1. hexagonal MgPt3Ga2 (P6/mmm, No. 191), (0001) surface plane: ML-r2SCAN E_vac − EF 4.4 eV
2. monoclinic Na3AlS3 (P21/c, No. 14): ML-r2SCAN κL (avg., isotopically pure, 300 K, r2SCAN-BTE) 0.8 W/(m·K)
3. hexagonal SrRh6Ta3Sb (P-6m2, No. 187), Sb_Ta–Ta_Sb double antisite, charge: 0: ML-r2SCAN defect formation energy E_form of a closely spaced antisite pair 0.8 eV
4. orthorhombic RbV2O4(IO3)3 (Ima2, No. 46), (010) surface plane, from the bulk band edges: ML-HSE06 ionization potential 7.9 eV
5. Ta (Im-3m), dilute Rh solute: ML-r2SCAN enthalpy of solution from the pure element -1.5 eV
6. monoclinic C6H13Cl2Fe2NS11 (Cc, No. 9): ML-r2SCAN+U+rVV10 bulk modulus K 13 GPa
7. triclinic Cs9Ti15RuPt6O44 (P-1, No. 2), neutral O vacancy (V_O), oxygen chemical potential at its upper limit: ML-r2SCAN formation enthalpy 3.1 eV
8. a-Ga0.8P0.2O1.7 gate dielectric on SiGe3: ML-r2SCAN with hybrid band edges (remark: a learned potential made the glass; this method failed a lab check) CBM of Ga0.8P0.2O1.7 relative to SiGe3 0.8 eV
9. BeTiN2 (Pna21), at 300 K: ML-r2SCAN isotopically pure lattice thermal conductivity 30 W/(m·K)
10. hexagonal Ca3(AlO3)As (P63/mmc, No. 194), (10-12) surface plane: ML-r2SCAN+rVV10 ionization potential 2.6 eV
11. rhombohedral BaGe(BO3)2 (R-3, No. 148): ML-r2SCAN κL (avg., isotopically pure, 300 K, r2SCAN-BTE) 6 W/(m·K)
12. monolayer Bi2Se3 on Mg(10-10): ML-r2SCAN+rVV10 with HSE06 band edges (remark: this method failed a lab check) Schottky barrier Φn -0.9 eV
13. orthorhombic Ba2YInTe5 (Pnma, No. 62): ML-r2SCAN+rVV10 κL (avg., isotopically pure, 300 K, r2SCAN-BTE) 0.8 W/(m·K)
14. triclinic Ga2Ag7Sb7SeS15 (P1, No. 1), temperature: 300: ML-r2SCAN+rVV10 κL (avg., isotopically pure, 300 K, r2SCAN-BTE) 0.5 W/(m·K)
15. largely disordered Tl3Hf on an a-HfO2 substrate, with 7 O/nm² at the interface: ML-r2SCAN (remark: a learned potential made the glass) rigid work of separation 3.5 J m⁻²
16. trigonal TaIr3Au2 (P-3m1, No. 164): ML-r2SCAN (remark: without LO-TO splitting) highest Γ-point phonon frequency 207 1/cm
17. Al2O2(CN2) (P-3m1): ML-r2SCAN+rVV10 E_f -1.9 eV atom⁻¹
18. HgCd7S8 (F-43m), Cd on S's site: ML-HSE06 (remark: further charges may be stable) (-/0) defect level above the top of the valence band 2.2 eV
19. Rh (001) on an YVO4 (110) (zircon type) substrate: ML-r2SCAN+rVV10 (remark: this method failed a lab check) W_sep 1.3 J m⁻²
20. tetragonal MgRh2O4 (I41/amd, No. 141): ML-r2SCAN+U electron effective mass 0.7 m_0
21. NaLa2GaS5 (Cmc21), (010) surface, from the bulk band edges: ML-r2SCAN ionization potential 5.9 eV
22. CaTl on an a-Al2O3 substrate: ML-r2SCAN (remark: a learned potential made the glass; this method failed a lab check) effective workfunction Φ_eff 3.4 eV
23. tetragonal TlCd2AuS4 (I4/m, No. 87): ML-r2SCAN electron effective mass 0.4 m_0
24. orthorhombic Sr2SbO4 (Pbam, No. 55), (130) surface plane: ML-r2SCAN+rVV10 γ_surf 0.6 J m⁻²
25. tetragonal BiOI (bismuth oxide iodide) (P4/nmm, No. 129): ML-optB86b-vdW predicted bandgap 1.5 eV
26. trigonal Na10Hg15H16Cl24 (P-31c, No. 163): ML-r2SCAN+rVV10 bulk modulus K 20 GPa
27. orthorhombic Cu3Sn (100) on top of rhombohedral GeSb2Te4 (0001): ML-r2SCAN+rVV10 with HSE06 band edges (remark: this method failed a lab check) Schottky barrier Φn 0.0 eV
28. hexagonal Y4AlGa16O3 (P63mc, No. 186): ML-r2SCAN ħω_p 3.4 eV
29. Na2SiSe3 (Cmc21): ML-r2SCAN and r2SCAN+rVV10 ε_inf 4.3
30. hexagonal InIrN2 (P63/mmc, No. 194): ML-r2SCAN predicted bandgap 0.0 eV
31. Ti2CrB6 (P21/m), (001) surface: ML-r2SCAN E_vac − EF 5.0 eV
32. tetragonal Ba2MgSe2 (P42/mcm, No. 132): ML-GW (G0W0 from r2SCAN) predicted bandgap 0.7 eV